ML estimates for known or invented materials (not calculations)

[ML-r2SCAN+rVV10] YMg3Ni (space group P21/m), neutral Y vacancy, Y-rich: formation enthalpy = 2.69 eV
[ML-r2SCAN+U] CaTiF5 (space group C2/c), neutral F vacancy, F-rich: formation enthalpy = 6.12 eV